| Compound | Symmetry | Case | Method | Remark | Charge-state transition level (1+/0) referenced to the VBM [eV] |
|---|---|---|---|---|---|
| MgHgCd2S4 | I-42m | Sr on Hg's site | ML-HSE | further charges may be stable | 0.09 |
| Ba$_3$NF$_3$ | P2$_1$/m, no. 11 | S$_{N}$ | ML-HSE | further charges may be stable | 2.26 |
| Ba3InRu2O9 | P63/mmc | Sn on In's site | ML-HSE | further charges may be stable | 1.77 |
| Cu6Zn3Sn3Se4S8 | Cm | Tb on Cu's site | ML-HSE | further charges may be stable; 4f levels left out | 0.84 |
| GaYN2 | Pmc21 | interstitial N | ML-r2SCAN with HSE06 band edges | further charges may be stable | 0.96 |
| NiO | P4/nmm, no. 129 | C$_{O}$ | ML-HSE | further charges may be stable | 0.91 |
| ordered GaAs$_{0.875}$P$_{0.125}$ | F$\bar{4}$3m, no. 216 | Si$_{Ga}$ | ML-HSE | further charges may be stable | 1.49 |
| MgAl2O4 | P63 | interstitial Al | ML-r2SCAN with HSE06 band edges | further charges may be stable | 6.03 |